Estimates for ideal, clean interfaces

formula  functional  remark  result
YB4(001) [P4/mbm]/SrCaSn(100) [Pnma] interface  estimated r²SCAN+rVV10  this method failed a lab check: work of separation  separation work 2.57 J/m2
V3B4(110) [Immm]/InSb(100) [F-43m] interface  estimated r²SCAN+rVV10  this method failed a lab check: work of separation  separation work 1.83 J/m2
CsO(011) [Immm]/Ba2ZrO4(001) [I4/mmm] interface  estimated r²SCAN+rVV10  -  separation work 0.2 J/m2
ZrRu(100) [Pm-3m]/PtGe(011) [Pnma] interface  estimated r²SCAN+rVV10  -  separation work 3.36 J/m2
Ta3B2(111) [P4/mbm]/PdTe(10-10) [P63/mmc] interface  estimated r²SCAN+rVV10  -  separation work 2.68 J/m2
CuTe(001) [Pmmn]/Co2B(101) [I4/mcm] interface  estimated r²SCAN+rVV10  -  separation work 1.23 J/m2
AgMg(110)/BiOCl(001) stack  estimated r²SCAN+rVV10  this method failed a lab check: a work of adhesion's change between two substrates  ideal work of separation (W_sep) 0.44 J/m2
Y5Si3(0001) [P63/mcm]/ZnTe(111)B [F-43m] interface  estimated r²SCAN+rVV10  this method failed a lab check: work of separation  separation work 1.67 J/m2
YSi2(11-20) [P6/mmm]/BiSe2(10-1) [C2/m] interface  estimated r²SCAN+rVV10  this method failed a lab check: work of separation  separation work 1.07 J/m2
Ru2B3(10-10) [P63/mmc]/TiB2(10-12) [P6/mmm] interface  estimated r²SCAN+rVV10  -  separation work 4.93 J/m2
Pd7Se4(110) [P21212]/AgAlSe2(110) [I-42d] interface  estimated r²SCAN+rVV10  this method failed a lab check: work of separation  separation work 1.14 J/m2
La(111)/Ni2Si(100) stack  estimated r²SCAN+rVV10  this method has passed no lab check, and failed one on pairs that react  ideal work of separation (W_sep) 3.19 J/m2
NbSe2(0001) [P63/mmc]/RuO2(101) [P42/mnm] interface  estimated r²SCAN+rVV10  -  separation work 0.45 J/m2
Ta2GaC(0001) [P63/mmc]/ScF3(110) [Pm-3m] interface  estimated r²SCAN+rVV10  this method failed a lab check: work of separation  separation work 1 J/m2
Hf(10-10) [P63/mmc]/CuTe(001) [Pmmn] interface  estimated r²SCAN+rVV10  -  separation work 1.92 J/m2
Ti5Si4(001) [P41212]/PbCl2(100) [Pnma] interface  estimated r²SCAN+rVV10  this method failed a lab check: work of separation  separation work 1.57 J/m2
YGa2(11-20) [P6/mmm]/Bi2Ru2O7(111) [Fd-3m] interface  estimated r²SCAN+rVV10  -  separation work 2.78 J/m2
MnAl(001) [P4/mmm]/IrO2(110) [P42/mnm] interface  estimated r²SCAN+rVV10  -  separation work 4.25 J/m2
CoGa(110) [Pm-3m]/PbTiO3(100) [P4mm] interface  estimated r²SCAN+rVV10  this method failed a lab check: work of separation  separation work 1.33 J/m2
Ca(111) [Fm-3m]/MgAl2C2(0001) [P-3m1] interface  estimated r²SCAN+rVV10  this method failed a lab check: work of separation  separation work 0.85 J/m2
ScNiBi(110) [F-43m]/Zn2V2O7(021) [C2/m] interface  estimated r²SCAN+rVV10  -  separation work 1.96 J/m2
P-3m1 PtTe2(0001) on Pbam Y4C5(010)  estimated r²SCAN+rVV10  -  separation work 1.58 J/m2
PtIn2(111) [Fm-3m]/V(110) [Im-3m] interface  estimated r²SCAN+rVV10  -  separation work 2.85 J/m2
GeSb2Te4(0001) [R-3m]/InAs(111)A [F-43m] interface  estimated r²SCAN+rVV10  -  separation work 0.37 J/m2
AlAs(110) [F-43m]/RbF(100) [Fm-3m] interface  estimated r²SCAN+rVV10  -  separation work 0.21 J/m2
ZrSi(111) [Cmcm]/NiS(11-20) [R3m] interface  estimated r²SCAN+rVV10  -  separation work 2.07 J/m2
MoO2(010) [P21/c]/BiTaO4(010) [Pnna] interface  estimated r²SCAN+rVV10  this method failed a lab check: work of separation  separation work 0.55 J/m2
Pm-3n Mo3Ga(100) on Im-3m Li(110)  estimated r²SCAN+rVV10  -  separation work 2.17 J/m2
Sc(0001)/BeO(10−10) stack  estimated r²SCAN+rVV10  this method failed a lab check: a work of adhesion's change between two substrates  ideal work of separation (W_sep) 1.01 J/m2
Mo2N(101) [I41/amd]/NaCl(100) [Fm-3m] interface  estimated r²SCAN+rVV10  this method failed a lab check: work of separation  separation work 0.79 J/m2
CaPdF6(11-20) [R-3]/Mg2SiO4(100) [Pnma] interface  estimated r²SCAN+rVV10  -  separation work 0.92 J/m2
Ni3Sn4(100) [C2/m]/SmSF(001) [P4/nmm] interface  estimated r²SCAN+rVV10  this method failed a lab check: work of separation  separation work 1.45 J/m2